Approximate values from a learned model for real and hypothetical materials:

crystal & symmetry & theory & resistivity × MFP, worst axis [×10⁻¹⁶ Ω m²] \\
\hline
BaIrPdSi₂ (barium iridium palladium silicide) & I4̄m2, tetragonal & ML-r2SCAN & 24 \\
Pd₉InSb₂ (palladium indium antimonide) & P4mm, tetragonal & ML-r2SCAN & 39 \\